Calculated results with some random noise added

We ran approximate HSE06 on the complex formed by Si incorporated on the Hf sublattice and Ta incorporated on the Hf sublattice in baddeleyite-type HfO2 and found that its (1+/0) level's depth below the conduction band minimum is 0.84 eV.